Estimates, from a fitted model

Each compound, then its ML-estimated Poisson's ratio
MoVTi = 0.36
Ta2S5 = 0.23
CoNa2O2 = 0.29
SnZn = 0.34
cubic Nb0.99N0.01 [#229] = 0.40
Mo0.94Cr0.06C1.007 = 0.23
W0.92Mo0.08C1.007 = 0.20
Cr3Yb2S12 = 0.25